ML estimates (not simulated directly).

ML-r²SCAN with HSE06 band edges run on Na3AgO2 [Ibam, no. 72], Sr atom occupying an Ag lattice site, in the growth that favours it most (remark: further charges may be stable) finished: energy of defect formation with the Fermi level at the gap centre = 2.27 eV
an ML model of the study of a defect (r²SCAN+rVV10, against HSE06's band edges) run on RbRaAs [P63/mmc, no. 194], H in an interstitial position (remark: further charges may be stable) finished: energy of formation of the defect with the Fermi energy at the gap centre, in the growth limit that favours it = 0.75 eV
an ML model of the study of a defect (r²SCAN+rVV10, against HSE06's band edges) run on Cd3Se2S [Cc, no. 9], Cl in an interstitial position (remark: further charges may be stable) finished: energy of formation of the defect with the Fermi energy at the gap centre, in the growth limit that favours it = 1.98 eV
ML-r²SCAN with HSE06 band edges run on CaBaSi2O6 [C2/c, no. 15], La atom occupying a Ca lattice site, in the growth that favours it most (remark: further charges may be stable) finished: energy of defect formation with the Fermi level at the gap centre = -0.90 eV
ML-r²SCAN+rVV10 with HSE06 band edges run on KSmS2 [R-3m, no. 166], P atom occupying a S lattice site, in the growth that favours it most (remark: further charges may be stable) finished: energy of defect formation with the Fermi level at the gap centre = 1.39 eV
an ML model of the study of a defect (r²SCAN, against HSE06's band edges) run on La3ZnAlO7 [P63, no. 173], W atom occupying a La lattice site (remark: further charges may be stable) finished: energy of formation of the defect with the Fermi energy at the gap centre, in the growth limit that favours it = 2.45 eV
ML-r²SCAN with HSE06 band edges run on Al2Au4C3O15 [Pm-3m, no. 221], native C interstitial, in the growth that favours it most (remark: further charges may be stable) finished: energy of defect formation with the Fermi level at the gap centre = 5.53 eV
ML-r²SCAN with HSE06 band edges run on olivine-type lithium lutetium silicate, Li antisite on the Si site, in the growth that favours it most (remark: further charges may be stable) finished: energy of defect formation with the Fermi level at the gap centre = 2.07 eV
ML-r²SCAN with HSE06 band edges run on alumotantite (aluminum tantalate), S atom occupying an O lattice site, in the growth that favours it most (remark: further charges may be stable) finished: energy of defect formation with the Fermi level at the gap centre = 2.23 eV
an ML model of the study of a defect (r²SCAN, against HSE06's band edges) run on Cd2OTe [I-42d], interstitial H (remark: further charges may be stable) finished: energy of formation of the defect with the Fermi energy at the gap centre, in the growth limit that favours it = -0.01 eV
ML-r²SCAN+rVV10 with HSE06 band edges run on Mg3ZnTe4 [P-4m2, no. 115], Zn antisite on the Te site, in the growth that favours it most (remark: further charges may be stable) finished: energy of defect formation with the Fermi level at the gap centre = 3.06 eV
ML-r²SCAN with HSE06 band edges run on LuNbO4 [I41/a], Cl on O's site, in the growth that favours it most (remark: further charges may be stable) finished: energy of defect formation with the Fermi level at the gap centre = 1.37 eV
ML-r²SCAN with HSE06 band edges run on CuAlSeS [I212121], N on Se's site, in the growth that favours it most (remark: further charges may be stable) finished: energy of defect formation with the Fermi level at the gap centre = 1.50 eV
ML-r²SCAN+rVV10 with HSE06 band edges run on InMgSe3 [P-31m, no. 162], In vacancy, in the growth that favours it most (remark: further charges may be stable) finished: energy of defect formation with the Fermi level at the gap centre = 1.65 eV
ML-r²SCAN+rVV10 with HSE06 band edges run on Al4SnSe7 [Pc, no. 7], P atom occupying a Sn lattice site, in the growth that favours it most (remark: further charges may be stable) finished: energy of defect formation with the Fermi level at the gap centre = 1.65 eV
ML-r²SCAN+rVV10 with HSE06 band edges run on RaFeSe2 [Pmc21, no. 26], Cs atom occupying a Ra lattice site, in the growth that favours it most (remark: further charges may be stable) finished: energy of defect formation with the Fermi level at the gap centre = 0.19 eV
ML-r²SCAN+rVV10 with HSE06 band edges run on Li6Ta2Ge3S13 [Cccm], Si on S's site, in the growth that favours it most (remark: further charges may be stable) finished: energy of defect formation with the Fermi level at the gap centre = 3.38 eV
an ML model of the study of a defect (r²SCAN, against HSE06's band edges, with one trapped carrier's self-interaction removed) run on MgMo2O7 [P21/c], interstitial B (remark: further charges may be stable) finished: energy of formation of the defect with the Fermi energy at the gap centre, in the growth limit that favours it = 2.61 eV
ML-r²SCAN+rVV10 with HSE06 band edges run on CaAgYTe3 [Pnma, no. 62], Te vacancy, in the growth that favours it most (remark: further charges may be stable) finished: energy of defect formation with the Fermi level at the gap centre = 2.53 eV
ML-r²SCAN+rVV10 with HSE06 band edges run on SrTeSe2 [Pm, no. 6], F atom occupying a Se lattice site, in the growth that favours it most (remark: further charges may be stable) finished: energy of defect formation with the Fermi level at the gap centre = 1.30 eV
an ML model of the study of a defect (r²SCAN, against HSE06's band edges) run on Th2Se5 [Pbcn], Mo on Th's site (remark: further charges may be stable) finished: energy of formation of the defect with the Fermi energy at the gap centre, in the growth limit that favours it = 2.70 eV
an ML model of the study of a defect (r²SCAN, against HSE06's band edges) run on Ba2CaO3 [P-3m1], interstitial Mn (remark: further charges may be stable) finished: energy of formation of the defect with the Fermi energy at the gap centre, in the growth limit that favours it = -0.01 eV
an ML model of the study of a defect (r²SCAN, against HSE06's band edges) run on CuHg2AlSe4 [I-4, no. 82], Zn in an interstitial position (remark: further charges may be stable) finished: energy of formation of the defect with the Fermi energy at the gap centre, in the growth limit that favours it = 1.15 eV
ML-r²SCAN with HSE06 band edges run on HfZrO4 [Cmmm], Tb on Hf's site, in the growth that favours it most (remark: further charges may be stable) finished: energy of defect formation with the Fermi level at the gap centre = 0.15 eV